Within ML-r²SCAN shifted to the HSE06 gap, O9 P3 Tl1 Zn1 (Pbcm) is found to have an Abbe value of 51.0. Sn8H18N8O4S2 (P21/c) was studied in ML-r²SCAN+rVV10 shifted to the HSE06 gap, where its Abbe value equals 8.9. Within ML-r²SCAN+rVV10 shifted to the HSE06 gap, SnI4 (P21/c) is found to have an Abbe value of 7.9. Pb2Cu7(AsO4)6 (P-1) was studied in ML-r²SCAN shifted to the HSE06 gap, where its Abbe value equals 23.5.